According to ML-r2SCAN+rVV10, a neutral S vacancy in Cs2Cd2Te2S (space group C2/m) has a vacancy-induced change in total magnetic moment of -0.005 μB.